Calculated results with some random noise added

Calculations on C on O's site next to a vacancy of O in bixbyite In2O3 with approximate HSE06 (remark: C_O–v_O(+8) may not be converged; the host may rearrange around C_O–v_O(+8); C_O(+6) may not be converged) yield a complex binding energy, C_O(+6) + v_O(+2) → C_O–v_O(+8) of -2.89 eV. Calculations on a nearest-neighbor pair of substitutional P on the N sublattice and a Mg atom occupying a Ga site in wurtzite GaN in P63mc with approximate HSE06 (remark: Mg_Ga–P_N can rearrange into a lower defect) yield a defect-pair binding energy for Mg_Ga(-1) + P_N(0) → Mg_Ga–P_N(-1) of -0.35 eV. Calculations on the O vacancy as a nearest neighbour of C at a site normally held by O in monoclinic HfO2 with approximate HSE06 yield a binding energy (positive if they attract) (Fermi level at the conduction band's bottom) of -0.21 eV. With approximate HSE06, we obtain for Zn on Ga's site next to interstitial Li in zinc-blende GaAs a pair binding energy at total charge 0 of 0.45 eV. With approximate HSE06, we obtain for the nearest-neighbour configuration of substitutional S on the O site and a single Cu interstitial in α-quartz SiO2 (remark: S_O–Cu_i(+2) is lower with its parts further apart) a stabilization energy of the pair in S_O(+1) + Cu_i(+1) → S_O–Cu_i(+2) of 0.13 eV. Calculations on a nearest-neighbor pair of interstitial H and an Al atom occupying a Zr site in Hf0.5Zr0.5O2 in hafnia's polar orthorhombic form, with Hf and Zr in alternate (001) planes with approximate HSE06 yield a reaction energy gain for Al_Zr(-1) + H_i(-1) → Al_Zr–H_i(-2) of -0.29 eV. Calculations on Al on the Si sublattice and one Si atom in place of a host C atom on neighbouring sites in 4H-SiC with approximate HSE06 (remark: Al_Si–Si_C(+5) may not be converged) yield a binding energy (positive if they attract) (Fermi level at the valence band's top) of 1.66 eV. With approximate HSE06, we obtain for a H atom at an interstitial site beside a vacant F site in CaF2 in Fm-3m a binding energy of the complex formed via v_F(+1) + H_i(+1) → v_F–H_i(+2) of -0.39 eV. Calculations on Mg on C's site next to O on C's site in diamond with approximate HSE06 yield a binding energy associated with Mg_C(0) + O_C(+1) → Mg_C–O_C(+1) of 5.34 eV. With approximate HSE06, we obtain for Sr substituting for Zr next to substitutional Y on the Zr sublattice in monoclinic ZrO2 (remark: the host may rearrange around Sr_Zr–Y_Zr(-1); the host may rearrange around Sr_Zr(0)) a stabilization energy of the pair in Sr_Zr(0) + Y_Zr(-1) → Sr_Zr–Y_Zr(-1) of 0.46 eV.